A fitted model's guesses for known or invented materials.

ML-r2SCAN+U+rVV10 predicts that In2CeNaBr6 [R3] (remark: without LO-TO splitting) has a highest zone-center phonon of 200 cm⁻¹. ML-r2SCAN+rVV10 predicts that CaRbSb [P4/nmm] (remark: without LO-TO splitting) has a highest zone-center phonon of 205 cm⁻¹. ML-r2SCAN+U gives Sr2LaMoO6 [C2/m] (remark: without LO-TO splitting) a highest zone-center phonon of 757 cm⁻¹. ML-r2SCAN meta-GGA predicts that ZnBaOSe [P63mc] (remark: without LO-TO splitting) has a highest zone-center phonon of 591 cm⁻¹. ML-r2SCAN+rVV10 predicts that AlInBeS4 [I-4] (remark: without LO-TO splitting) has a highest zone-center phonon of 548 cm⁻¹. ML-HSE06 hybrid DFT predicts that Ti2CaBa2O7 [I4/mmm] (remark: without LO-TO splitting) has a highest zone-center phonon of 692 cm⁻¹. ML-r2SCAN+rVV10 predicts that BaYInTe4 [P4/nbm] (remark: without LO-TO splitting) has a highest zone-center phonon of 195 cm⁻¹. ML-r2SCAN meta-GGA predicts that Ni4In3AlSe8 [P1] (remark: without LO-TO splitting) has a highest zone-center phonon of 352 cm⁻¹. ML-r2SCAN meta-GGA gives Zn9Be2Ge2As4P6 [P-1] (remark: without LO-TO splitting) a highest zone-center phonon of 502 cm⁻¹. ML-HSE06+D3 predicts that Al11SiAg7Hg14SbTe31 [Pna21] (remark: without LO-TO splitting) has a highest zone-center phonon of 384 cm⁻¹. ML-r2SCAN+U gives CeKP4O12 [P21] (remark: without LO-TO splitting) a highest zone-center phonon of 1309 cm⁻¹. ML-r2SCAN+U predicts that OsFeBa2O6 [Amm2] (remark: without LO-TO splitting) has a highest zone-center phonon of 747 cm⁻¹. ML-r2SCAN+rVV10 gives Rb4NaLiB2S6 [Pmm2] (remark: without LO-TO splitting) a highest zone-center phonon of 928 cm⁻¹. ML-r2SCAN meta-GGA predicts that TiGe2Ru2Pt3O16 [P4] (remark: without LO-TO splitting) has a highest zone-center phonon of 775 cm⁻¹. ML-r2SCANh predicts that LiTaSF4 [P4/n] (remark: without LO-TO splitting) has a highest zone-center phonon of 725 cm⁻¹. ML-r2SCANh gives PtCuY2Ba2O8 [Pnma] (remark: without LO-TO splitting) a highest zone-center phonon of 698 cm⁻¹. ML-r2SCAN meta-GGA gives ZnMn3F [Pm-3m] (remark: without LO-TO splitting) a highest zone-center phonon of 344 cm⁻¹. ML-r2SCAN+U predicts that VRu2O6 [C2/m] (remark: without LO-TO splitting) has a highest zone-center phonon of 729 cm⁻¹. ML-r2SCAN meta-GGA gives C13H10ClN3O3 [P-1] (remark: without LO-TO splitting) a highest zone-center phonon of 3198 cm⁻¹. ML-r2SCAN+rVV10 predicts that IrTa3Se6F9 [C2] (remark: without LO-TO splitting) has a highest zone-center phonon of 624 cm⁻¹. ML-HSEsol predicts that CdPbSe2 [R-3m] (remark: without LO-TO splitting) has a highest zone-center phonon of 151 cm⁻¹. ML-r2SCAN+U predicts that Ti4Pt3CaO12 [Im-3] (remark: without LO-TO splitting) has a highest zone-center phonon of 732 cm⁻¹. ML-r2SCAN meta-GGA predicts that Zr13Te18 [P-31m] (remark: without LO-TO splitting) has a highest zone-center phonon of 229 cm⁻¹. ML-r2SCAN+U+rVV10 gives molybdenum tribromide [P63/mcm] (remark: without LO-TO splitting) a highest zone-center phonon of 254 cm⁻¹.